Surrogate-model predictions

Task: estimate the surrogate r2SCAN+rVV10 result for cubic NbC(100)/hexagonal WC(101̄0).
Answer: work of separation (WoS) 2.65 J m-2

Q: What does surrogate r2SCAN+rVV10 give for 1T-PtTe₂(0001)/tetragonal Mo₅Ge₃(110)?
A: The work of separation (WoS) is 1.75 J m-2.

Q: What does surrogate r2SCAN+rVV10 give for cubic MgSe(100)/cubic ScAuSn(110)?
A: The work of separation (WoS) is 0.83 J m-2.

Q: What does surrogate r2SCAN+rVV10 give for tetragonal CoPt(101)/olivine-type BeAl₂O₄(100) (remark: this method failed a lab check: work of separation)?
A: The work of separation (WoS) is 1.96 J m-2.

Q: What does surrogate r2SCAN+rVV10 give for hexagonal Zn(101̄0)/orthorhombic Ni₂Si(001)?
A: The work of separation (WoS) is 3 J m-2.

Task: estimate the surrogate r2SCAN+rVV10 result for orthorhombic HfSi₂(001)/rhombohedral Sb(0001).
Answer: work of separation (WoS) 0.77 J m-2

Q: What does surrogate r2SCAN+rVV10 give for hexagonal MnSb(101̄1)/trigonal HfTe₂(0001)?
A: The work of separation (WoS) is 0.7 J m-2.

Task: estimate the surrogate r2SCAN+rVV10 result for monoclinic Gd₃BiO₃(201̄)/cubic Si(111).
Answer: work of separation (WoS) 2.37 J m-2

Q: What does surrogate r2SCAN+rVV10 give for tetragonal Sn(101)/hexagonal Pd₂Ge(101̄0)?
A: The work of separation (WoS) is 2.22 J m-2.

Q: What does surrogate r2SCAN+rVV10 give for tetragonal Ta₂Si(112)/tetragonal CoGa₃(111)?
A: The work of separation (WoS) is 3.51 J m-2.

Q: What does surrogate r2SCAN+rVV10 give for rhombohedral MgPdF₆(0001)/rhombohedral CaCO₃(101̄4)?
A: The work of separation (WoS) is 0.71 J m-2.

Q: What does surrogate r2SCAN+rVV10 give for trigonal IrGe₄(0001)/hexagonal Tm(0001)?
A: The work of separation (WoS) is 3.73 J m-2.